compound; symmetry; functional; result
Tl2Hf4O9; C2/m, no. 12; ML-HSE06; optical dielectric constant 4.27
BaSrReN3; P63/mmc, no. 194; ML-r2SCAN; ε_elec from r2SCAN 4.87
LiLa3Ta2O8F4; P-1, no. 2; ML-r2SCANh; optical dielectric constant 3.48
RbLiSe; Cmcm, no. 63; ML-HSE06; optical dielectric constant 3.57
PbZnO2; P3121, no. 152; ML-r2SCAN; optical dielectric constant 5.24
K3RbCu8P4Se16; P2/c, no. 13; ML-HSE06; optical dielectric constant 5.96
ZnAlPSe; Pmn21, no. 31; ML-r2SCAN; ε_elec from r2SCAN 6.85
C10H13NOS; P-1, no. 2; ML-r2SCAN; ε_elec from r2SCAN 2.87